Estimates for ideal, clean interfaces

[estimated r2SCAN+rVV10] cubic Fe3O4(111) deposited on hexagonal WC(11-20): work of separation = 3.6 J m⁻²